# Machine-learning estimates for possibly hypothetical materials (not simulated directly)

ML-r²SCAN run on CuAg₃Zn₄ in P4/mmm finished: interband contribution to ε2 at 1.25 eV = 2.5
ML-r²SCAN run on Mn₂TaGa in P4/mmm finished: interband contribution to ε2 at 1.25 eV = 26
ML-r²SCAN run on Fe₅Si₈Ge₁₂Pt₁₅ in Pm finished: interband contribution to ε2 at 1.25 eV = 23
ML-r²SCAN run on Al₄CoIrSi₂ in P-4m2 finished: interband contribution to ε2 at 1.25 eV = 19
ML-r²SCAN run on YRh3P2 in C2/m finished: interband contribution to ε2 at 1.25 eV = 28
ML-r²SCAN run on Co3YRu2 in Cmmm finished: interband contribution to ε2 at 1.25 eV = 42
ML-r²SCAN run on ThNiCu in Pnma finished: interband contribution to ε2 at 1.25 eV = 37
ML-r²SCAN run on Ca₂HfAgN in P4/mmm finished: interband contribution to ε2 at 1.25 eV = 12
ML-r²SCAN run on PtCaAl₄ in P4/mmm finished: interband contribution to ε2 at 1.25 eV = 22
ML-r²SCAN run on CrRu5 in Cm finished: interband contribution to ε2 at 1.25 eV = 58
ML-r²SCAN run on YMgPdZn in F-43m finished: interband contribution to ε2 at 1.25 eV = 11
ML-r²SCAN run on Au₄Cr₂BiSb in C2/m finished: interband contribution to ε2 at 1.25 eV = 40